Machine-learning estimates for real and hypothetical materials.

With ML-r2SCAN+U, we obtain for HfSc₃O₉ (hafnium scandium oxide) (C2, no. 5) a shear modulus μ of 54 GPa. With ML-DFT-r2SCAN, we obtain for the (101) surface of RhNi (P4/mmm) an E_ads(O) from r2SCAN of 0.1 eV. With ML-DFT-r2SCAN, we obtain for intermetallic Zr₃PdAu (P2₁/m, no. 11) a predicted band gap Eg of 0.0 eV. With ML-DFT-r2SCAN, we obtain for an isolated Rh solute atom in bcc elemental tantalum an E_sol relative to the pure solute element of -1.5 eV. Calculations on CsSrBO₃ (P2₁3, no. 198) with ML-DFT-r2SCAN yield an electronic contribution to the dielectric constant from r2SCAN of 2.7. With ML-r2SCAN+rVV10, we obtain for a (001) slab of NaSrPS₄ (P2₁/m, no. 11) (from the bulk band edges) an ionization potential (IP) of 5.0 eV. Calculations on a (100) slab of MgHg₂Se₃ (magnesium mercury selenide) (Cmc2₁, no. 36) with ML-DFT-r2SCAN yield a surface energy of 0.2 J/m². Calculations on MnSn₃O₈ (manganese tin oxide) (Cmmm, no. 65) with ML-DFT-HSE06 yield a predicted band gap Eg of 2.8 eV.